- interface of GaP<sub>0.375</sub>As<sub>0.625</sub> with In<sub>0.5625</sub>Al<sub>0.4375</sub>As<sub>0.125</sub>P<sub>0.875</sub> on InP(001): ML-HSE06 + spin-orbit coupling (remark: this method failed a lab check) electron barrier from the first layer into the second 0.36 eV